# Properties predicted by machine learning for real and hypothetical materials (not calculations)

When the (10-12) surface of Sc7Nb12N20 (P63/mmc) is calculated with ML-r2SCAN meta-GGA, the surface energy σ is 2.41 J/m2.

When MgErAuS3 (Cmcm) (at 300 K) is calculated with ML-r²SCAN+rVV10, the monoisotopic lattice thermal conductivity is 1.28 W/mK.

We ran ML-r2SCAN meta-GGA on Ti₃NbC₂ (R3̄m, rhombohedral) and found that its modulus of elasticity in shear is 58 GPa.

We ran an ML model of a dielectric-dependent hybrid with spin–orbit coupling on the interface of PbHfO₃ with LaSc₀.₅Al₀.₅O₃ grown on YAl₀.₂₅Lu₀.₇₅O₃(001) (remark: this method failed a lab check) and found that its valence band lineup (PbHfO₃ measured from LaAl₀.₅Sc₀.₅O₃) is 0.84 eV.

When DyIn₃Ga₉Ag₁₈ (P2₁/m, monoclinic) is calculated with ML-r2SCAN meta-GGA, the plasma energy is 4.44 eV.

When a Lu₅Si₃ contact on Ge(111) is calculated with ML-r2SCAN meta-GGA, the specific interfacial energy is -0.07 J/m2.

We ran ML-r²SCAN+rVV10 with HSE06 band edges on Ca vacancy in CdCaSe2 (P-4m2) (in the growth that favours it most) (remark: further charges may be stable) and found that its formation energy ΔEf with the Fermi level at the center of the bandgap is 1.92 eV.

We ran ML-r2SCAN meta-GGA on a (001) slab of ScCo₂Ge₂ (I4/mmm, tetragonal) and found that its E_vac − EF is 3.28 eV.

When amorphous Si88Sr12 oxide is calculated with an ML model of a learned potential, the density is 2.48 g/cm3.

When Ba0.5Sr0.5TiO3/PbSnO3 on GdScO3(001) is calculated with an ML model of a dielectric-dependent hybrid with spin–orbit coupling (remark: this method failed a lab check), the valence band lineup (Ba₀.₅Sr₀.₅TiO₃ measured from PbSnO₃) is -0.23 eV.

We ran ML-r2SCAN meta-GGA on melt-quenched amorphous 68.1Al₂O₃–31.9SrO (mol%) (remark: a learned potential made the glass) and found that its dielectric constant κ (static) is 9.1.

We ran ML-r²SCAN with HSE06 band edges on a WC contact on InGaP₂(001) (remark: this method failed a lab check) and found that its electron barrier height is 0.75 eV.

We ran ML-HSE06 on a learned potential's paths on Mg migration by the vacancy mechanism in MgTiO3 (R-3) (charge: 2, path: the easiest) and found that its migration energy ΔEm is 1.16 eV.

We ran ML-r2SCAN meta-GGA on the K–Rb antisite pair in KRbSe3 (Cmc2_1, no. 36) (charge: 0) and found that its energy required to interchange two atoms on nearby lattice sites is 0.13 eV.

When Zr₃Al (Pm3̄n, cubic) is calculated with ML-r2SCAN meta-GGA, the bulk elastic modulus is 100 GPa.

When a (100) slab of CeMgSbN (P4/nmm, tetragonal) (from the bulk band edges) is calculated with ML-r2SCAN meta-GGA, the VBM depth below vacuum is 3.79 eV.

When K incorporated on the Sm sublattice (K_Sm) in Sm₂MgPdO₆ (P2₁/c, monoclinic) is calculated with an ML model of the study of a defect (r²SCAN, against HSE06's band edges, with one trapped carrier's self-interaction removed) (remark: further charges may be stable), the formation energy of the defect with the Fermi level at mid-gap, under growth conditions that favour it is 1.75 eV.

We ran ML-HSE06 hybrid DFT on Fr₃PuNp₂O₁₂ (P1̄, triclinic) and found that its predicted Eg is 2.73 eV.

We ran ML-r2SCAN meta-GGA on amorphous Si58Ta42 oxynitride with 28% N (remark: a learned potential made the glass) and found that its energy of formation (E_form) is -2.30 eV atom⁻¹.

We ran ML-r²SCAN+U on NbV₁₀Si₃F₃₇ (Immm, orthorhombic) (remark: without LO-TO splitting) and found that its highest-frequency Γ mode without LO–TO splitting is 777 1/cm.

When ZrTi3Mo5N7 (Cm) is calculated with ML-r2SCAN meta-GGA, the predicted Eg is 0.00 eV.

We ran ML-r2SCAN meta-GGA on ZnSn₂Sb₂ (R3̄m, rhombohedral) and found that its bulk elastic modulus is 49.1 GPa.

We ran ML-r²SCAN+rVV10 with HSE06 band edges on a ThNi₂(101̄0) [P6/mmm]/InN(101̄0) [P6₃mc] Schottky contact, coincidence cell 2 (remark: this method failed a lab check) and found that its electron barrier height is -0.72 eV.

When BaLu₂O₄ (Cmcm, orthorhombic) is calculated with ML-r²SCANh, the predicted Eg is 4.08 eV.